compound, symmetry, functional, result
Ca6Mg5Ag, Cmmm, ML-r2SCAN, volume-normalised absorption cross-section of a small spherical particle in water over 400–700 nm 35.7 μm²/μm³
copper chromium thiophosphate, P4_2/mnm, ML-r2SCAN+rVV10 shifted to the HSE06 gap, 589 nm absorption coefficient due to k-conserving transitions 0.0 per μm